Calculated results with some random noise added

Compound & Symmetry & Case & Theory & Remark & Result \\
\hline
zinc-blende GaP & F-43m & Cd in place of one Ga atom next to a P vacancy & approximate HSE06 & - & transition level for +2/0 relative to the VBM 0.48 eV \\
silicon & - & Au on Si's site next to Sn on Si's site & approximate HSE06 & - & binding energy (positive if they attract) (Fermi level at mid-gap) 0.07 eV \\
monoclinic HfO2 & - & interstitial Ni atoms [0] & approximate r2SCAN & - & energy barrier for diffusion (excluding formation) (within the (1 0 0) plane) 2.11 eV \\
wurtzite AlN & - & one H atom in an interstitial position in the first coordination shell of Ca substituting for Al & approximate HSE06 & - & binding energy (attraction positive) for Ca_Al(0) + H_i(+1) → Ca_Al–H_i(+1) 0.76 eV \\
4H-SiC & - & C vacancy paired with substitutional S on the C site at nearest-neighbour distance & approximate HSE06 & - & binding energy (positive if they attract) (S_C(+2) + v_C(+1) → S_C–v_C(+3)) -0.12 eV \\
TaC & Fm-3m & B on C moving with a neighbouring V_C, rock-salt & approximate r2SCAN & - & migration barrier (in all three dimensions) 4.49 eV \\
diamond-cubic Ge & Fd-3m & complex of Bi in place of one Ge atom and N in place of one Ge atom & approximate HSE06 & - & binding energy for all-neutral constituents 1.42 eV \\
Ga2O3 & - & interstitial Cr, q = +3, β-phase, unpaired electrons: 3 & approximate r2SCAN & In r2SCAN a form with the displaced host atom further from the guest, or the host further rearranged, lies up to 0.3 eV below the lowest compact form; By the program's test, r2SCAN's top is a crossing of two electronic states, and not a smooth saddle & long-range migration barrier (along [0 0 1]) 1.91 eV \\
bromellite (BeO) & - & first-neighbour pair formed by a vacancy left by a missing Be atom and a single B atom replacing Be & approximate HSE06 & some electrons of B_Be–v_Be(-5) may be the host's own; B_Be–v_Be(-5) may not be converged & complex binding energy for total charge -5 -2.04 eV \\
monoclinic ZrO2 & - & substitutional Ga on the Zr site next to F substituting for O & approximate HSE06 & the host may rearrange around F_O–Ga_Zr(+2) & thermodynamic +2/+1 level above the valence band 0.83 eV \\
wurtzite GaN & P63mc & nearest-neighbor pair of substitutional Sn on the Ga sublattice and C replacing a Ga atom & approximate HSE06 & - & binding energy evaluated at mid-gap -0.36 eV \\
Hf0.5Zr0.5O2 in hafnia's polar orthorhombic form, with Hf and Zr in alternate (001) planes & - & N on the O sublattice with Y on the Hf sublattice as its nearest neighbour & approximate HSE06 & - & complex binding energy with E_F at the conduction band's bottom -0.09 eV \\
α-Al2O3 & - & single Hf atom replacing Al in the first coordination shell of substitutional Cl on the O site & approximate HSE06 & - & binding energy evaluated at the valence band's top -0.53 eV \\
quartz (SiO2) & P3221 & B on Si's site next to C on Si's site & approximate HSE06 & - & binding energy of the neutral pair 0.75 eV \\
hexagonal La2O3 & P-3m1 & N on O's site next to Zr on La's site & approximate HSE06 & - & energy gain upon N_O(-1) + Zr_La(+1) → N_O–Zr_La(0) 0.25 eV \\
periclase (MgO) & - & first-neighbour pair formed by substitutional B on the Mg site and Sc occupying one Mg site & approximate HSE06 & - & (+1/0) level measured from the valence band maximum 5.49 eV \\
bixbyite In2O3 & - & Li(i) [+1] & approximate r2SCAN & - & migration enthalpy (in all three dimensions) 0.55 eV \\
GaAs & - & S on As moving with a neighbouring V_As in charge state +2, zinc-blende & approximate r2SCAN & The guest and the vacancy have formal charges of one sign, so they may repel, and be kept together only by the definition & kinetic barrier to long-range diffusion (in all three dimensions) 1.83 eV \\
hafnon, HfSiO4 & - & Si replacing a Hf atom & approximate HSE06 & - & depth of the 0/-1 level below the CBM 1.59 eV \\